Estimated by a model fitted to DFT

{"formula": "tetragonal SrGa4 (112)/cubic Rh2P (100) interface", "xc": "ML-predicted r²SCAN+rVV10", "ideal work of separation [J m⁻²]": 3.74}
{"formula": "tetragonal TiAl (001)/cubic La (100) interface", "xc": "ML-predicted r²SCAN+rVV10", "ideal work of separation [J m⁻²]": 2.51}
{"formula": "orthorhombic MoP2 (111)/hexagonal Hf5Si3 (10-11) interface", "xc": "ML-predicted r²SCAN+rVV10", "ideal work of separation [J m⁻²]": 3.15}
{"formula": "cubic LuMg (110)/hexagonal ZrTe (10-10) interface", "xc": "ML-predicted r²SCAN+rVV10", "ideal work of separation [J m⁻²]": 1.61}